# Properties predicted by machine learning

With ML-r²SCAN+rVV10 with HSE06 band edges, we obtain for monolayer α-In2Se3 (octahedral In down) on WSi2(110) (remark: this method failed a lab check) an n-type SBH of -0.5 eV.
With ML-r²SCAN+rVV10 with HSE06 band edges, we obtain for monolayer MoSSe (Se side down)/rhodium(111) (remark: this method failed a lab check) an n-type SBH of 1.1 eV.
Calculations on monolayer molybdenum diselenide/titanium ditelluride with ML-r²SCAN+rVV10 with HSE06 band edges (remark: this method failed a lab check) yield an n-type SBH of 1.1 eV.
With ML-r²SCAN+rVV10 with HSE06 band edges, we obtain for monolayer arsenene on NiSi2(111) (remark: this method failed a lab check) an n-type SBH of 0.8 eV.
Calculations on monolayer tin diselenide/PtTe with ML-r²SCAN+rVV10 with HSE06 band edges (remark: this method failed a lab check) yield an n-type SBH of 0.2 eV.
With ML-r²SCAN+rVV10 with HSE06 band edges, we obtain for monolayer TiS3 on Ga(010) (remark: this method failed a lab check) an n-type SBH of 0.2 eV.
Calculations on monolayer WSSe (S side down) on Au(111) with ML-r²SCAN+rVV10 with HSE06 band edges (remark: this method failed a lab check) yield an n-type SBH of 0.6 eV.
With ML-r²SCAN+rVV10 with HSE06 band edges, we obtain for monolayer α-In$_{2}$Se$_{3}$ (tetrahedral indium down)/rhodium(100) (remark: this method failed a lab check) an n-type SBH of 0.1 eV.
With ML-r²SCAN+rVV10 with HSE06 band edges, we obtain for monolayer WSi2N4 on Td-WTe2 (remark: this method failed a lab check) an n-type SBH of 1.6 eV.
With ML-r²SCAN+rVV10 with HSE06 band edges, we obtain for monolayer antimonene on Tl(10-10) (remark: this method failed a lab check) an n-type SBH of 0.6 eV.
Calculations on monolayer bismuth selenide/ruthenium(10-11) with ML-r²SCAN+rVV10 with HSE06 band edges (remark: this method failed a lab check) yield an n-type SBH of -0.5 eV.
With ML-r²SCAN+rVV10 with HSE06 band edges, we obtain for monolayer antimony telluride/palladium(100) (remark: this method failed a lab check) an n-type SBH of 0.0 eV.
With ML-r²SCAN+rVV10 with HSE06 band edges, we obtain for monolayer hafnium disulfide/silver(111) (remark: this method failed a lab check) an n-type SBH of 0.2 eV.
With ML-r²SCAN+rVV10 with HSE06 band edges, we obtain for monolayer germanium selenide/ruthenium(10-10) (remark: this method failed a lab check) an n-type SBH of 0.7 eV.
Calculations on monolayer arsenene/platinum(110) with ML-r²SCAN+rVV10 with HSE06 band edges (remark: this method failed a lab check) yield an n-type SBH of 0.9 eV.
With ML-r²SCAN+rVV10 with HSE06 band edges, we obtain for monolayer MoSSe (S side down)/antimony(01-12) (remark: this method failed a lab check) an n-type SBH of 0.2 eV.